| Formula | Space group | Method | λ × ρ0 [×10⁻¹⁶ Ω m²] |
|---|---|---|---|
| BaRh2Bi2 | Fddd | ML-r²SCAN | 26.2 |
| BaLaPd4In2 | P-6m2 | ML-r²SCAN | 16.1 |
| PtAuIn2 | Pnma | ML-r²SCAN | 14.1 |
| Y6Si2PRh15 | Cmce | ML-r²SCAN | 20.7 |
| BaIr2Sn | R-3m | ML-r²SCAN | 17.7 |
| Ti4Se5O | C2/m | ML-r²SCAN | 40.5 |
| Sn8Se11 | Cmcm | ML-r²SCAN | 44.5 |
| Sr2PtPoAl4 | Amm2 | ML-r²SCAN | 23.3 |